Machine-learning estimates, not calculations

We ran ML-hybrid DFT (HSE06) on Zr at the Hf position complexed with a H interstitial defect in monoclinic HfO2 and found that its binding energy (positive if they attract) (Fermi level at the conduction band's bottom) is 0 eV.